Estimates from a network trained on simulations for materials that may not exist (not simulated directly)

ML-r²SCAN run on Ba2CaN8Si4Sr in P4mm, #99 finished: elastic constant (C44) = 65.8 GPa
ML-r²SCAN run on Ag2Ba3Pd7 in R-3m, #166 finished: elastic constant (C44) = 27.6 GPa
ML-r²SCAN run on HfIn8Pd3Pt9Ti3 in Cccm, #66 finished: elastic constant (C44) = 52.4 GPa
ML-r²SCAN run on Au2SnTb2 in P4/mbm, #127 finished: elastic constant (C44) = 48.4 GPa